Task: estimate the ML-r2SCAN meta-GGA result for Na₃Mg(CN₃)₂Br (Fd3̄, no. 203) (remark: without LO-TO splitting).
Answer: highest-frequency Γ mode without LO–TO splitting 2169 cm^-1

Q: What does ML-r²SCAN with HSE06 band edges give for yttrium on the sulfur site in NaYS₂ (I4̄2d, no. 122) (remark: further charges may be stable)?
A: The (+/0) CTL above the VBM is 2.94 eV.

Task: estimate the ML-r2SCAN meta-GGA result for Zr3Ru2Al (P4/mmm).
Answer: shear modulus G 71 GPa

Task: estimate the ML-HSE06 hybrid DFT result for Ga₄FeNiBiPd (P4/mmm, no. 123).
Answer: estimated E_gap 0.00 eV

Q: What does ML-r2SCAN meta-GGA give for LiInAg₄Pt₄ (P4/mmm, no. 123)?
A: The heat of formation is -0.26 eV atom⁻¹.

Task: estimate the ML-HSE06 + SOC result for Al0.1875In0.8125N/GaN on GaN(10−10) (remark: this method failed a lab check).
Answer: valence band offset (Al₀.₁₈₇₅In₀.₈₁₂₅N relative to GaN) 0.52 eV

Q: What does ML-HSE06 + SOC give for In0.125Ga0.875As/In0.125Al0.875As on Si0.75Ge0.25(001) (remark: this method failed a lab check)?
A: The conduction band offset (In₀.₁₂₅Al₀.₈₇₅As relative to In₀.₁₂₅Ga₀.₈₇₅As) is 0.06 eV.

Task: estimate the ML-r2SCAN meta-GGA result for LiAlBr₄ (Cmcm, no. 63) (remark: without LO-TO splitting).
Answer: highest-frequency Γ mode without LO–TO splitting 446 cm^-1